Ba₀.₅Sr₀.₅Hf₀.₅Ti₀.₅O₃/K₀.₅Ag₀.₅Nb₀.₇₅Sb₀.₂₅O₃ heterostructure on La₀.₅Bi₀.₅In₀.₅Lu₀.₅O₃(001) / an ML model of a dielectric-dependent hybrid+SOC (remark: this method failed a lab check) / hole barrier from the first layer into the second: -0.24 eV